Ba2FeS3 (Pnma) / ML-r²SCAN+rVV10 (remark: without LO-TO splitting) / highest-frequency Γ mode without LO–TO splitting: 325 cm^-1
InI3 (C2/m) / ML-r²SCAN+rVV10 (remark: without LO-TO splitting) / highest-frequency Γ mode without LO–TO splitting: 167 cm^-1
Ca7Sc2O10 (Cmcm) / ML-HSE06 (remark: without LO-TO splitting) / highest-frequency Γ mode without LO–TO splitting: 626 cm^-1
AlZr3GeSiSe3 (Pmn21) / ML-r2SCAN (remark: without LO-TO splitting) / highest-frequency Γ mode without LO–TO splitting: 363 cm^-1
ZnAl2GeSe6 (Cc) / ML-r²SCAN+rVV10 (remark: without LO-TO splitting) / highest-frequency Γ mode without LO–TO splitting: 389 cm^-1
Ba8Sr3Al3SbN12 (P21/c) / ML-r2SCAN (remark: without LO-TO splitting) / highest-frequency Γ mode without LO–TO splitting: 694 cm^-1
LiAg2SbSeS3 (Pmn21) / ML-r2SCAN (remark: without LO-TO splitting) / highest-frequency Γ mode without LO–TO splitting: 388 cm^-1
Ga2ZrSn (Fm-3m) / ML-r2SCAN (remark: without LO-TO splitting) / highest-frequency Γ mode without LO–TO splitting: 186 cm^-1
Hf5O9S (P-1) / ML-r2SCAN (remark: without LO-TO splitting) / highest-frequency Γ mode without LO–TO splitting: 786 cm^-1
KTl2CeBr6 (P21/c) / ML-r²SCAN+U+rVV10 (remark: without LO-TO splitting) / highest-frequency Γ mode without LO–TO splitting: 182 cm^-1
Ag2KFeF6 (Fm-3m) / ML-r²SCAN+U (remark: without LO-TO splitting) / highest-frequency Γ mode without LO–TO splitting: 537 cm^-1
Li4P2O7 (P-1) / ML-r2SCAN (remark: without LO-TO splitting) / highest-frequency Γ mode without LO–TO splitting: 1186 cm^-1
BaCdHgSb2 (P2/m) / ML-r²SCAN+rVV10 (remark: without LO-TO splitting) / highest-frequency Γ mode without LO–TO splitting: 159 cm^-1
Li2MnSnS4 (I-42m) / ML-r2SCAN (remark: without LO-TO splitting) / highest-frequency Γ mode without LO–TO splitting: 374 cm^-1
SrCuGe2O6 (I41/acd) / ML-r2SCAN (remark: without LO-TO splitting) / highest-frequency Γ mode without LO–TO splitting: 864 cm^-1
BaB2O4 (Cmcm) / ML-r2SCAN (remark: without LO-TO splitting) / highest-frequency Γ mode without LO–TO splitting: 1462 cm^-1
BaF2 (Fm-3m) / ML-r2SCAN (remark: without LO-TO splitting) / highest-frequency Γ mode without LO–TO splitting: 254 cm^-1
Sc4Ga4Po9Se3 (P-1) / ML-r²SCAN+rVV10 (remark: without LO-TO splitting) / highest-frequency Γ mode without LO–TO splitting: 276 cm^-1
TaOF3 (P212121) / ML-r2SCAN (remark: without LO-TO splitting) / highest-frequency Γ mode without LO–TO splitting: 940 cm^-1
PrAsS4 (I41/acd) / ML-r2SCAN (remark: without LO-TO splitting) / highest-frequency Γ mode without LO–TO splitting: 445 cm^-1
Ca3SbO6 (P21/c) / ML-r2SCAN (remark: without LO-TO splitting) / highest-frequency Γ mode without LO–TO splitting: 671 cm^-1
TaVO4·2H2O (P21/c) / ML-r²SCAN+U (remark: without LO-TO splitting) / highest-frequency Γ mode without LO–TO splitting: 3701 cm^-1
SrZr (C2/m) / ML-r2SCAN (remark: without LO-TO splitting) / highest-frequency Γ mode without LO–TO splitting: 182 cm^-1
Mo2Si4O7(PO4)4 (P-1) / ML-r²SCAN+U (remark: without LO-TO splitting) / highest-frequency Γ mode without LO–TO splitting: 1289 cm^-1